Surrogate-model predictions

compound	case	functional	rate-limiting migration barrier [eV]
SiC	Zr on interstitial sites in the +2 charge state, 4H	ML-estimated r2SCAN	2.33